Surrogate-model predictions

When vacancy-assisted In on Si sites (with V_Si) with charge +1 in 4H-SiC is calculated with ML-predicted r2SCAN, the diffusion barrier is 6.55 eV.